Learned estimates of DFT results for real and hypothetical materials (not simulated directly)

formula; symmetry; case; functional; remark; result
TeO3; Fdd2; N at the Te position; ML-DD-RSH-CAM; further charges may be stable; transition level above valence band (0/-1) 3.07 eV
cubic KCl(100) deposited on orthorhombic Zn2SnO4(010) [spinel (110)]; -; -; ML-r2SCAN+rVV10; this method failed a lab check; work of separation 0.78 J/m²
OsTe16S7O56(10-1) surface; Pm; from the bulk band edges; ML-HSE06; -; ionization potential 6.91 eV
Np10Mg5Ra9Ba6O45; C2; -; ML-r2SCAN+U; -; estimated band gap 1.41 eV
Ga4Cr2AlMg3Ge2; P4/mmm; -; ML-r2SCAN; without LO-TO splitting; top optical phonon 323 cm⁻¹
Ac4GeTe3(201) surface; Cmmm; -; ML-RPBE; -; adsorption energy of S by RPBE -1.75 eV
Ga3Ba3N5; P6_3mc; -; ML-r2SCAN; -; static permittivity 21.3
UCuNaS3(001) surface; Cmcm; -; ML-r2SCAN; -; surface energy 0.52 J/m²